Estimates from a network trained on simulations for possibly hypothetical materials (not simulated directly):

ML-r²SCAN with hybrid band edges, after melting in r²SCAN gives a-Sm0.9Zr0.1O1.55/Si (remark: this method failed a lab check; 4f levels left out) a CBO (Sm0.9Zr0.1O1.55 relative to Si) of 1.55 eV.
ML-r²SCAN predicts that the GaSb(110)–W2B interface has an interface energy E_int of 1.89 J m⁻².
ML-r²SCAN predicts that rhombohedral SrAg2Mn9 in R-3m has a plasma frequency of 1.75 eV.
ML-r²SCAN gives cubic La3Y3AgGe4Pd2 in Pm-3m a bulk modulus of 76 GPa.
ML-r²SCAN+rVV10 predicts that tetragonal Pd4S(001) covered by body-centered cubic V(100) (remark: this method failed a lab check) has a work of interfacial separation of 5.37 J m⁻².
ML-r²SCAN+rVV10 gives CaY10HfON11 in P-42m an estimated band gap of 0.00 eV.
ML-r²SCAN+rVV10 with HSE06 band edges gives the 1L-WSi2N4/Ru(0001) interface (remark: this method failed a lab check) a Schottky barrier to the conduction band of 0.99 eV.
ML-r²SCAN gives triclinic Ac4ScIn3I4O24 in P-1 an average electron effective mass of 1.19 m0.
ML-r²SCAN+rVV10 gives triclinic CsCaSbCl6 in P1 a hole effective mass mh* of 9.6 m0.
ML-HSE06+SOC predicts that In0.1875Ga0.8125As0.3125Sb0.6875/GaAs0.5625P0.4375 on GaSb(110) (remark: this method failed a lab check) has a conduction-band edge of GaAs0.5625P0.4375 above that of In0.1875Ga0.8125As0.3125Sb0.6875 of -0.37 eV.
ML-r²SCAN gives rhombohedral Ba3ZnO4 in R-3c a hole effective mass mh* of 2.00 m0.
ML-r²SCAN+rVV10 gives amorphous Ir62La23Nb15 oxide (remark: a learned potential made the glass) a formation energy of -2.24 eV per atom.
ML-RPBE predicts that orthorhombic Fe2CoB2(001) in Immm has an adsorption energy of atomic hydrogen at the GGA-RPBE level of -0.22 eV.
ML-r²SCAN+rVV10 gives triclinic C4H16Br2CuN4O8 in P-1 a ΔEf of -0.53 eV per atom.
ML-RPBE gives tetragonal CaZnGe2(001) in P4/nmm an adsorption energy of atomic hydrogen at the GGA-RPBE level of 0.04 eV.
ML-r²SCAN+rVV10 with HSE06 band edges gives I_i in trigonal ordered CdI0.5Cl1.5 in P-3 (remark: further charges may be stable) a (+/0) thermodynamic transition level above the valence band edge of 1.77 eV.